Surrogate-model predictions

According to ML-estimated HSE06, Ni at an interstitial site paired with the Fe_i defect at nearest-neighbour distance in C [Fd-3m] (remark: shallow levels aren't counted) has a transition level above valence band (0/-1) of 4.65 eV.
According to surrogate HSE06, a complex of a W atom occupying a Ga site and an extra, interstitial Cl atom in beta-Ga2O3 [C2/m] (remark: shallow levels aren't counted) has a (0/-1) level measured from the valence band maximum of 3.98 eV.
At the ML-estimated HSE06 level, Si occupying one Ga site immediately neighbouring the C interstitial in wurtzite GaN shows a reaction energy gain for Si_Ga(+1) + C_i(+1) → Si_Ga–C_i(+2) of -0.35 eV.
At the ML-HSE06 level, one Mg atom in place of a host Hf atom directly beside one Fe atom in an interstitial position in monoclinic HfO2 shows a E_B (neutral) of 5.26 eV.
At the ML-estimated HSE level, a missing Si atom next to vanadium in an interstitial position in α-quartz SiO₂ (remark: shallow levels aren't counted) shows an E_CBM - E(0/-) of 3.76 eV.
According to estimated r2SCAN, the interstitial Zr atom [0] in Si (diamond-cubic) has a migration barrier of 2.22 eV.
According to ML-estimated HSE06, F at an interstitial site adjacent to Ge at a site normally held by Zn in wurtzite ZnO [P63mc] has a binding energy (positive if they attract) (Ge_Zn(+2) + F_i(-1) → Ge_Zn–F_i(+1)) of 1.1 eV.
According to ML-estimated HSE06, C migration by the interstitial mechanism in GaSb [F-43m] (zinc-blende, charge +2) has a migration enthalpy of 0.77 eV.